# ML estimates for materials that may not exist

Compound & Space group & Theory & max. phonon frequency [1/cm] \\
\hline
GaSbO4 & C2/m & ML-r²SCAN & 824 \\
Sr2PO3N & Pnma & ML-r²SCAN & 1164 \\
NaRb2PdF5 & P4/mbm & ML-r²SCAN & 568 \\
Li₆Ir₂O₇ & C2/m, no. 12 & ML-r²SCAN & 732 \\
KLa₂NbO₆ & C2/m, no. 12 & ML-r²SCAN & 816 \\
Eu₆Mg₃InGa₃Cu₃O₉ & R3, no. 146 & ML-r2SCAN+rVV10 & 589 \\
NaAlC4O8 & P21/c & ML-r²SCAN & 1820 \\
PdTe2Se2 & C2/m & ML-r2SCAN+rVV10 & 222 \\